The numbers that follow are not calculations or measurements: all are machine-learned estimates of what the specified method would give. Some random noise has been added.

Turning to a defect pair in wurtzite GaN with P at a site normally held by N next to Ag at a site normally held by Ga (remark: all defects neutral), the surrogate HSE06 pair binding energy amounts to 1.6 eV.
Result for the Na(110)/rock salt-type BaO(001) interface after the addition of 1.00 ML of C (remark: this method failed a lab check: a work of adhesion's change between two substrates), surrogate r2SCAN+rVV10 level, work of separation (relaxed separated slabs minus the joined interface, per unit area, with the impurity on its preferred side): about 0.64 J/m2.
We consider Pt(111) on tetragonal zirconia-type ZrO2(001) with 9.0 B atoms per square nanometre where the two meet (remark: not checked against measurements), for which the surrogate r2SCAN work of separation is 1.6 J/m².
If you need the binding energy of the added interstitial for a complex of one vacancy and two Sb on adjoining lattice sites in Si with a single Au interstitial attached (remark: all defects neutral), surrogate HSE06 gives about 4.5 eV.
The surrogate r2SCAN prediction for the relaxed interfacial work of separation of a layer of CuPd(110) on a substrate of ZnGa2O4(001) (spinel structure) with an amount of C equivalent to 1/3 ML sandwiched between them (remark: not checked against measurements) is 0.7 J/m2.
With surrogate r2SCAN, the work of separation for Ga(010) bonded to FeB-type TiSi(001) with Ti impurities at 8.5e14 cm⁻² in between (remark: not checked against measurements) is 3.08 J/m2.
According to surrogate r2SCAN, the minimum segregation energy (interface minus semiconductor interior, at the most favourable site) for As on the Si sublattice at the interface between Ag (fcc) and Si(110) (remark: an idealized interface) equals -1.3 eV.
